* K6Na2PoAs2 [Immm]: ML-r2SCAN+rVV10 estimated direct band gap with SOC 0.57 eV
* Sc6NpO12 [R-3], interstitial Sb: ML-r2SCAN+rVV10, against HSE06's band edges depth of the defect's deepest level from the nearer band edge 1.59 eV